Rough figures, taken from calculations and perturbed at random

monoclinic HfO2 [P21/c], In_Hf-Ti_Hf pair / approximate HSE06 (remark: the host may rearrange around In_Hf–Ti_Hf(+1); the host may rearrange around In_Hf(+1)) / binding energy (positive if they attract) (In_Hf(+1) + Ti_Hf(0) → In_Hf–Ti_Hf(+1)) 0.52 eV